Estimates, from a fitted model

For each compound: ML-estimated elastic constant C11 [GPa]; ML-estimated thermal conductivity [W/(m K)]; ML-estimated polycrystalline shear modulus [gigapascals]
Ca5 F1 O12 Sb3 [P6₃/m, no. 176], 161 2.18 45.9
P1 Pd1 [Pm3̄m, no. 221], 206 18.1 43.0
Mn1 O6 P1 Yb1, 242 4.20 60
Ti₀.₇₅V₀.₂₅, 139 14.2 32.0
Re₀.₈₉Te₀.₁₁, 467 19.4 130
Ca1 O9 Pb3 Ta2 [Pm3̄m, no. 221], 156 1.45 58
Ru₀.₆Co₀.₄O₂, 282 10.7 78
Nb0.42Cr0.58, 331 32.1 76
AgAl₀.₂₅Ga₀.₇₅Se₂, 76 0.59 17.7
Mn4 O1, 182 9.2 70
Yb2Zr2S7, 119 1.27 33.7
Co1 Ga2 S4, 110 4.81 24.4
Bi1 Zn2, 67 11.6 15.2
Rb2ErP3S10, 38.0 0.86 10.4
Al₀.₉B₀.₁, 136 88 38.4
AsSi₁.₆Ge₀.₄, 129 8.9 43.1
Nd0.5Dy0.5, 63 10.2 18.9
Sc₀.₆₆₀₁In₀.₂₈₂₉O, 240 11.5 59
H4 K1 Y1, 69 4.12 19.8
Co1 O4 Sc2, 247 6.8 74
Br1 I1 Sr1, 43.9 0.74 11.6